| crystal | space group | system | functional | IP [eV] |
|---|---|---|---|---|
| CaFeScO4 | P21/m | (10-1) surface | ML-r²SCAN | 4.58 |
| orthorhombic Ba3 O9 Ta2 Zn1 | Cmcm, orthorhombic | (131) surface | ML-r²SCAN | 5.73 |
| orthorhombic germanium diselenide (GeSe2) | Ibam, orthorhombic | (110) surface | ML-r²SCAN+rVV10 | 6.03 |
| tetragonal Ga1 Hf1 O5 Sc1 | I4/mmm, tetragonal | (103) surface | ML-r²SCAN+rVV10 | 6.65 |
| orthorhombic F1 Na2 O3 P1 | P2_12_12_1, orthorhombic | (012) surface | ML-r²SCAN | 6.06 |
| tetragonal Ag1 As1 Ga2 Te2 | I-4m2, tetragonal | (001) surface | ML-r²SCAN+rVV10 | 4.65 |
| Mg2HgO3 | P63/mmc | (10-11) surface | ML-r²SCAN | 5.33 |
| monoclinic Cd1 Co3 Ge3 S11 Zn1 | Cm, monoclinic | (111) surface | ML-r²SCAN | 5.60 |